Machine-learning estimates, not calculations

According to ML-predicted HSE06, N(i)^-1 in ZrO2 in P21/c (monoclinic) has a hopping barrier for long-range diffusion of 2.15 eV.
According to estimated r2SCAN, interstitial Br [+3] in BeO in P63mc (wurtzite) has a kinetic barrier to long-range diffusion of 2.52 eV.
According to surrogate HSE06, diffusing Mo interstitials carrying total charge +2 in ZnSe in F-43m (zinc-blende) has a migration barrier of 1.02 eV.
At the ML-estimated r2SCAN level, the B interstitial carrying total charge -1 in β-Ga2O3 shows a long-range migration barrier of 1.59 eV.